P3I7BrCl7 (P-31m, #162) was studied in ML-r²SCAN with spin–orbit coupling, where its r2SCAN gap with the coupling equals 1.21 eV.

Within ML-r²SCAN with spin–orbit coupling, CuCa2GaTe4 (I-42m, #121) is found to have a r2SCAN gap with the coupling of 0.96 eV.

Within ML-r²SCAN with spin–orbit coupling, Zr4H4N6Cu2 (P2_1/c, #14) is found to have a r2SCAN gap with the coupling of 1.18 eV.

Within ML-r²SCAN with spin–orbit coupling, KGdO2 (R-3m) is found to have a r2SCAN gap with the coupling of 4.17 eV.

Sr3Sn3GeSe8 (Fd-3m, #227) was studied in ML-r²SCAN with spin–orbit coupling, where its r2SCAN gap with the coupling equals 0.44 eV.

Within ML-r²SCAN with spin–orbit coupling, Si2B11As (Cm) is found to have a r2SCAN gap with the coupling of 2.28 eV.

Within ML-r²SCAN with spin–orbit coupling, Sr2CaO3 (C2/c) is found to have a r2SCAN gap with the coupling of 3.95 eV.

Within ML-r²SCAN with spin–orbit coupling, Cs3Mg2H7 (I4/mmm, #139) is found to have a r2SCAN gap with the coupling of 3.47 eV.

Within ML-r²SCAN with spin–orbit coupling, Na2Be2US6 (C2/m, #12) is found to have a r2SCAN gap with the coupling of 0.92 eV.

Ba6P3Br2Cl (P-3m1, #164) was studied in ML-r²SCAN with spin–orbit coupling, where its r2SCAN gap with the coupling equals 1.38 eV.

K2NaIrF6 (R-3, #148) was studied in ML-r²SCAN with spin–orbit coupling, where its r2SCAN gap with the coupling equals 2.79 eV.

Within ML-r²SCAN with spin–orbit coupling, YHf2F11 (Ibam, #72) is found to have a r2SCAN gap with the coupling of 7.42 eV.

B20H11ClN2O3 (P-1, #2) was studied in ML-r²SCAN with spin–orbit coupling, where its r2SCAN gap with the coupling equals 3.21 eV.

SrB2S4 (Cc, #9) was studied in ML-r²SCAN with spin–orbit coupling, where its r2SCAN gap with the coupling equals 3.13 eV.

Mg4Ta3GeP5O23 (Cc, #9) was studied in ML-r²SCAN with spin–orbit coupling, where its r2SCAN gap with the coupling equals 2.76 eV.

Within ML-r²SCAN with spin–orbit coupling, C24H16I4Sn2FeN8 (P-1, #2) is found to have a r2SCAN gap with the coupling of 1.29 eV.

Fr3TlSiS4 (P1) was studied in ML-r²SCAN with spin–orbit coupling, where its r2SCAN gap with the coupling equals 2.81 eV.

Within ML-r²SCAN with spin–orbit coupling, KNdP4O12 (potassium neodymium tetraphosphate) (Pccn, #56) (remark: 4f levels left out) is found to have a r2SCAN gap with the coupling of 6.31 eV.

Within ML-r²SCAN with spin–orbit coupling, C6H9ClN4O (P-1, #2) is found to have a r2SCAN gap with the coupling of 3.31 eV.

Na2Ca2Ag2SnGeSe8 (I-42m, #121) was studied in ML-r²SCAN with spin–orbit coupling, where its r2SCAN gap with the coupling equals 0.96 eV.

Within ML-r²SCAN with spin–orbit coupling, Ca5Te4S (Immm) is found to have a r2SCAN gap with the coupling of 1.55 eV.

TiPtPb (I-42d, #122) was studied in ML-r²SCAN with spin–orbit coupling, where its r2SCAN gap with the coupling equals 0.66 eV.

ZrWSO8 (R3, #146) was studied in ML-r²SCAN with spin–orbit coupling, where its r2SCAN gap with the coupling equals 3.68 eV.

Within ML-r²SCAN with spin–orbit coupling, C9H10ClISe3Co (P-1, #2) is found to have a r2SCAN gap with the coupling of 1.36 eV.

Within ML-r²SCAN with spin–orbit coupling, Y2SiSe5 (Pnma, #62) is found to have a r2SCAN gap with the coupling of 1.52 eV.

Within ML-r²SCAN with spin–orbit coupling, LiYMg2Cd4Te8 (P-3m1, #164) is found to have a r2SCAN gap with the coupling of 1.46 eV.

Within ML-r²SCAN with spin–orbit coupling, ordered RaTe0.5S0.5 (R-3m, #166) is found to have a r2SCAN gap with the coupling of 1.99 eV.

Within ML-r²SCAN with spin–orbit coupling, ZrCuAgPo3Te6Se3 (P-1, #2) is found to have a r2SCAN gap with the coupling of 0.26 eV.

C6H2MnN2O4 (P21/c) was studied in ML-r²SCAN with spin–orbit coupling, where its r2SCAN gap with the coupling equals 1.86 eV.

Within ML-r²SCAN with spin–orbit coupling, InAsTe3 (R3m, #160) is found to have a r2SCAN gap with the coupling of 0.14 eV.

Within ML-r²SCAN with spin–orbit coupling, C11H10BrF3Cl2O3S (P-1, #2) is found to have a r2SCAN gap with the coupling of 4.16 eV.

Within ML-r²SCAN with spin–orbit coupling, Si6H19C6NO4 (P1, #1) is found to have a r2SCAN gap with the coupling of 5.42 eV.